Rough figures, taken from calculations and perturbed at random.

The approximate r2SCAN number for the highest solute-jump saddle-point energy Esp of Hf-vacancy-assisted migration of Hf-site Ta in monoclinic hafnium dioxide (P2_1/c, no. 14, charge state -3) is 3.6 eV.
With the approximate r2SCAN functional, the vacancy formation energy for Ag-vacancy-assisted migration of Ag-site In in fcc elemental silver (Fm-3m, no. 225) works out to 1.03 eV.
Method: approximate dielectric-dependent hybrid + spin-orbit coupling; property: ΔEc (PbHfO3 relative to KNbO3); structure: KNbO3/PbHfO3 on SrHf0.5Ti0.5O3(001) (remark: this method failed a lab check: barrier for electrons); value: 0.68 eV.
Result for monolayer WS2 on As(01-12), approximate r2SCAN+rVV10 level, unrelaxed interfacial cleavage energy: 0.0 J m-2.
Approximate HSE06 + spin-orbit coupling puts the ΔEc (InAs relative to In0.0625Ga0.9375Sb) for the InGaSb (In fraction 0.0625)/InAs heterojunction, (110) orientation, at the in-plane lattice constant of GaSb at about -1.14 eV.
For N on O's site next to a vacancy of O in InGaZnO4 (P2/m, an ordered alloy) (remark: the host may rearrange around N_O–v_O(+4); N_O–v_O(+4) may not be converged), approximate HSE06 gives the metastable (5+/4+) level's depth below the conduction band minimum as about 2.8 eV.
Estimated E_bind (positive means attraction) for neutral defects for the vacancy-Si pair (VO–SiGa) in monoclinic IGZO (P2/m, no. 10, ordered arrangement of the alloy atoms) (approximate HSE06): about 1.0 eV.
In the case of a Σ3(111) boundary in cobalt with one atom removed from the tightest site per 6-fold cell, the segregation energy per defect from approximate r2SCAN is about 0.0 eV.
For Mg on Ti's site next to N on O's site in anatase TiO2 (I41/amd), the E_bind (positive means attraction) for neutral defects expected from approximate HSE06 is 2.57 eV.
